Machine-learning estimates for real and hypothetical materials

At the ML-r2SCAN level, amorphous Ti52Pb48 oxide (remark: a learned potential made the glass) shows a static relative permittivity εr of 26.3. According to ML-r2SCAN+rVV10 with HSE06 band edges, Au (001) on a WO3 (−101) substrate has an electron barrier height of 0.12 eV. According to ML-HSE06, the (10-12) surface plane of lutetium aluminum sulfide LuAlS3 (P-3m1, No. 164) (from the bulk band edges) has an ionization potential (IP) of 6.77 eV. According to ML-r2SCAN, Li4Ti3O8 (R-3m) has an effective mass of a hole (m*h) of 1.84 m0. According to ML-r2SCAN, AcAlSeO6 (P312, No. 149) has an average electron effective mass of 0.64 m0. At the ML-HSE06 level, RbPbSbCl6 (P312) shows a predicted band gap of 4.06 eV. At the ML-r2SCAN level, Sc6CuTe2 (P-62m) shows a predicted band gap of 0.00 eV. According to ML-r2SCAN+rVV10, Sc2GdP2S7 (C2/m) has an effective mass of a hole (m*h) of 1.86 m0. According to ML-r2SCAN, Sc6Mg5Al intermetallic (Cmmm, No. 65) has a modulus of rigidity (G) of 33.2 GPa. At the ML-r2SCAN+rVV10 level, CoAl (110) on a La2O3 (0001) substrate (remark: this method failed a lab check) shows a work of separation of 1.18 J/m^2. According to ML-PBEsol, the sodium germanide Na5Ge4 (Amm2, No. 38) has a bulk modulus K of 23.9 GPa. At the ML-r2SCAN+rVV10 level, Fm-3m Ag(100) on I-42m V3S(100) (remark: this method failed a lab check) shows a work of separation of 2.22 J/m^2. According to ML-r2SCAN+rVV10, amorphous N62Hf21Zr12Pb5 oxide (remark: a learned potential made the glass) has an E of 54 GPa. According to ML-r2SCAN, Ni and Nb on each other's sites in HfNb2NiTe6 (P-62m) (charge: 0) has a formation energy of a close antisite pair of 2.27 eV. At the ML-r2SCAN level, the (11-20) surface plane of strontium germanide Sr3Ge10 (R-3m, No. 166) shows a vacuum work function of 3.56 eV. According to ML-r2SCAN+rVV10, the (31-1) surface of In10Se6S9 (Cc) has an ionization potential (IP) of 6.11 eV. At the ML-r2SCAN+rVV10 level, monolayer GaSe on Bi(0001) shows a work per unit area to rigidly separate the interface of 0.23 J/m^2. According to ML-HSE06, amorphous As19Te44Se37 (remark: a learned potential made the glass) has a predicted energy gap excluding band tails of 1.52 eV. At the ML-r2SCAN+rVV10 level, C24H28Mg10P2O6 (P-1) shows an effective mass of a hole (m*h) of 6.7 m0. According to ML-HSE06, a vacant Li site in BaLaLiSeTe2 (Cmcm, No. 63) (remark: further charges may be stable) has an ε(0/−) − Ev of 0.23 eV. At the ML-HSE06 level, the radium gallium oxide RaGa4O7 (P6_3/m, No. 176) shows a predicted band gap of 4.68 eV. At the ML-r2SCAN+rVV10 level, I4/mmm In(110) on I4/mmm Ba2SnO4(001) (remark: this method failed a lab check) shows a work of separation of 0.63 J/m^2. At the ML-r2SCAN+rVV10 with HSE06 band edges level, the VN (100)/1L GaTe junction (remark: this method failed a lab check) shows an electron barrier height of 0.41 eV. At the ML-r2SCAN level, amorphous Al29.4La5.5Si4.3O60.9 (remark: a learned potential made the glass) shows a static relative permittivity εr of 10.3.